According to ML-r2SCAN meta-GGA, ScGeAs (P4/nmm, No. 129) has a minimum plasma energy ħω_p of 3.26 eV.
According to ML-r2SCAN meta-GGA, YRhAsF (P4/nmm, No. 129) has a bulk modulus of 122 GPa.